Machine-learning estimates, not calculations

The nearest-neighbour configuration of B substituting for Ga and Si substituting for N in wurtzite GaN [P63mc] was studied in ML-HSE06, where its binding energy (positive if they attract) (B_Ga(0) + Si_N(0) → B_Ga–Si_N(0)) equals 1.26 eV.
A complex of a vacancy on the O site and interstitial Cu in monoclinic Ga2O3 was studied in estimated HSE06, where its fixed-charge binding energy for v_O(0) + Cu_i(-1) → v_O–Cu_i(-1) equals 1.03 eV.
A single Be atom replacing Ge with Co occupying one Ge site as its nearest neighbour in germanium was studied in ML-estimated HSE06, where its binding energy of the pair in charge state -1 equals 0.41 eV.
Within estimated HSE06, substitutional In on the C site as a nearest neighbour of a single C interstitial in 4H-SiC [P63mc] is found to have a binding energy of the pair in charge state -1 of 1 eV.
Within ML-predicted HSE06, the Ga-on-Ti substitution and an extra Li atom between lattice sites side by side in rutile TiO2 is found to have a charge-conserving binding energy for Ga_Ti(0) + Li_i(+1) → Ga_Ti–Li_i(+1) of 0.16 eV.
Within surrogate HSE06, a F atom occupying an O site beside a Br atom occupying an O site in wurtzite BeO is found to have a binding energy (positive if they attract) (Br_O(-1) + F_O(-1) → Br_O–F_O(-2)) of 1.57 eV.
Substitutional La on the Hf site directly beside the O_i defect in polar orthorhombic HfO2 was studied in ML-estimated HSE06, where its charge-conserving binding energy for La_Hf(-1) + O_i(+2) → La_Hf–O_i(+1) equals 1.01 eV.
Nb on Al's site next to Ti on Al's site in α-Al2O3 was studied in ML-estimated HSE06, where its association energy for Nb_Al(-1) + Ti_Al(-1) → Nb_Al–Ti_Al(-2) equals 0.46 eV.
Within ML-HSE06, a complex of the S_O substitutional defect and Lu occupying one Zr site at nearest-neighbour separation in baddeleyite (ZrO2) is found to have a neutral complex dissociation energy of 1.39 eV.
A complex of a Mo_In substitution and niobium at an indium site in bixbyite In2O3 was studied in estimated HSE06, where its binding energy (positive if they attract) (Mo_In(+1) + Nb_In(+2) → Mo_In–Nb_In(+3)) equals -0.54 eV.
Within ML-predicted HSE06, an extra, interstitial K atom beside substitutional Zn on the In sublattice in zinc-blende InP [F-43m] is found to have an association energy for Zn_In(-1) + K_i(+1) → Zn_In–K_i(0) of 0.46 eV.
Within surrogate HSE06, S on Si's site next to W on Si's site in silicon is found to have a binding energy associated with S_Si(+1) + W_Si(+1) → S_Si–W_Si(+2) of 1.52 eV.